Estimates for ideal, clean interfaces

With surrogate r2SCAN+rVV10, we obtain for P63/mmc Ta3AlC2 (0001) deposited on I41/a CaMoO4 (101) (remark: this method failed a lab check: work of separation) a separation work of 1.39 J/m^2. Calculations on Al3Sc(111) on ReO3(110) (rhenium trioxide structure) with surrogate r2SCAN+rVV10 (remark: this method has passed no lab check, and failed one on pairs that react) yield an ideal work of separation (W_sep) of 2.01 J/m^2. Calculations on P63/mmc Al5C3N (0001) deposited on P-3m1 CaCd2As2 (0001) with surrogate r2SCAN+rVV10 yield a separation work of 0.59 J/m^2. Calculations on P42/mcm AgTaF6 (001) deposited on R-3c AlF3 (01-12) with surrogate r2SCAN+rVV10 yield a separation work of 0.75 J/m^2. Calculations on Pm-3m TbZn (111) deposited on P4/nmm ZrSiS (001) with surrogate r2SCAN+rVV10 yield a separation work of 1.87 J/m^2. Calculations on Fm-3m Au (111) deposited on Pnnm RuAs2 (001) with surrogate r2SCAN+rVV10 (remark: this method failed a lab check: work of separation) yield a separation work of 1.96 J/m^2. Calculations on P6/mmm HfB2 (0001) deposited on Pnma Cr3C2 (001) with surrogate r2SCAN+rVV10 yield a separation work of 5.07 J/m^2.